Estimates from a network trained on simulations for materials that may not exist (not first-principles results).

Calculations on gallium phosphide (100) covered by Pt3Ga with ML-DFT (r2SCAN) yield an interfacial energy σ of 0.4 J/m2.
With ML-DFT (r2SCAN), we obtain for indium arsenide (100) covered by erbium bismuthide an interfacial energy σ of -0.3 J/m2.
Calculations on Cd2SeTe(110) covered by Hf2Cu with ML-DFT (r2SCAN) yield an interfacial energy σ of 0.1 J/m2.
Calculations on InAlP2(110) covered by HfGe with ML-DFT (r2SCAN) yield an interfacial energy σ of 0.5 J/m2.
With ML-DFT (r2SCAN), we obtain for ScRh3 on AlAs(110) an interfacial energy σ of 0.0 J/m2.
With ML-DFT (r2SCAN), we obtain for 4H-SiC(000-1) covered by ZrZn2 an interfacial energy σ of 1.0 J/m2.
Calculations on TaPd3 on c-BN(110) with ML-DFT (r2SCAN) yield an interfacial energy σ of 3.9 J/m2.
With ML-DFT (r2SCAN), we obtain for diamond(111) covered by zirconium carbide an interfacial energy σ of 3.6 J/m2.
With ML-DFT (r2SCAN), we obtain for diamond(110) covered by nickel germanide an interfacial energy σ of 4.0 J/m2.
With ML-DFT (r2SCAN), we obtain for AlGaSb2(001) covered by lanthanum dicarbide an interfacial energy σ of -0.3 J/m2.
Calculations on germanium(100) covered by MgAu with ML-DFT (r2SCAN) yield an interfacial energy σ of 0.8 J/m2.
Calculations on gallium antimonide (100) covered by Nb3Te with ML-DFT (r2SCAN) yield an interfacial energy σ of 0.6 J/m2.
With ML-DFT (r2SCAN), we obtain for cadmium telluride (110) covered by Ni3Sn4 an interfacial energy σ of 0.8 J/m2.
Calculations on NbRh on Si(110) with ML-DFT (r2SCAN) yield an interfacial energy σ of -0.5 J/m2.
Calculations on H-terminated diamond(110) covered by iridium with ML-DFT (r2SCAN) yield an interfacial energy σ of 2.0 J/m2.
With ML-DFT (r2SCAN), we obtain for silicon(100) covered by Zr3Cu4Si2, with Pt segregated at the interface an interfacial energy σ of 0.3 J/m2.
Calculations on germanium(100) covered by YIn with ML-DFT (r2SCAN) yield an interfacial energy σ of -0.6 J/m2.
With ML-DFT (r2SCAN), we obtain for silicon(111) covered by V2Ga5 an interfacial energy σ of 1.1 J/m2.
With ML-DFT (r2SCAN), we obtain for aluminum antimonide (001) covered by tantalum carbide an interfacial energy σ of 1.6 J/m2.
Calculations on Pd3B on AlGaN2(000-1) with ML-DFT (r2SCAN) yield an interfacial energy σ of 1.8 J/m2.
Calculations on aluminum antimonide (110) covered by Pt3Sn with ML-DFT (r2SCAN) yield an interfacial energy σ of -0.8 J/m2.
With ML-DFT (r2SCAN), we obtain for aluminum arsenide (001) covered by HfMo2 an interfacial energy σ of 0.7 J/m2.
Calculations on F-terminated diamond(111) covered by zirconium monohydride with ML-DFT (r2SCAN) yield an interfacial energy σ of -5.0 J/m2.
With ML-DFT (r2SCAN), we obtain for CuGa2 on GaN(0001) an interfacial energy σ of 1.0 J/m2.